# Neural-network predictions (not simulated directly)

crystal	space group	case	theory	remark	result
Ni2RuH3	Immm	-	ML-DFT (PBEsol)	-	E<sub>f</sub> 0.0 eV atom⁻¹
Hf–Ge–O glass (30 at.% Hf, 3.3 at.% Ge and 66.7 at.% O)	-	-	ML-r²SCAN with HSE06's shift	a learned potential made the glass; this method failed a lab check	predicted Tauc bandgap E<sub>g</sub> 5.4 eV
bilayer TaSe<sub>2</sub>Cl<sub>2</sub>	-	-	ML-r²SCAN+rVV10	this method failed a lab check	work of separation 0.23 J/m^2
Be<sub>2</sub>ZnO<sub>3</sub>	Cmc2<sub>1</sub>, orthorhombic	O interstitial (O<sub>i</sub>)	ML-r²SCAN with HSE06 band edges	further charges may be stable	donor level (+/0) above E<sub>v</sub> 0.9 eV
CaNi<sub>5</sub>	Pnma, orthorhombic	(001) surface plane	ML-DFT (r2SCAN)	-	vacuum work function 3.6 eV
AlGaSb<sub>2</sub>(001)–V<sub>5</sub>Si<sub>3</sub> interface	-	-	ML-r²SCAN with HSE06 band edges	this method failed a lab check	Schottky barrier to the conduction band 0.5 eV
Co<sub>2</sub>FeV<sub>3</sub>(PO<sub>4</sub>)<sub>6</sub>	P1, triclinic	neutral vacant O site (Va<sub>O</sub>), O-rich chemical potentials	ML-r²SCAN+U	-	ΔE<sub>f</sub> 3.9 eV
K<sub>3</sub>Ce<sub>2</sub>AcSe<sub>6</sub>	C2/m, monoclinic	(001) surface plane	ML-r²SCAN+rVV10	-	ionization energy 1.8 eV
Si2Se	Ama2	neutral Si vacancy, Si-rich	ML-r²SCAN+rVV10	-	ΔE<sub>f</sub> 1.8 eV
P6<sub>3</sub>/m Nb<sub>3</sub>Te<sub>4</sub>(10-10) on top of Fd-3m Gd<sub>2</sub>Sn<sub>2</sub>O<sub>7</sub>(110)	-	-	ML-r²SCAN+rVV10 with HSE06 band edges	this method failed a lab check; 4f levels left out	Schottky barrier to the conduction band 1.0 eV
MgHg<sub>2</sub>P<sub>6</sub>	I-43m, cubic	Mg diffusion via vacancies, ion charge: 2, path: the easiest	ML-HSE06 on a learned potential's paths	-	migration energy ΔE<sub>m</sub> 1.4 eV
ordered CdGeAs<sub>1.5</sub>P<sub>0.5</sub>	R-3, rhombohedral	-	ML-r²SCAN and r²SCAN+rVV10	-	ε<sub>inf</sub> 13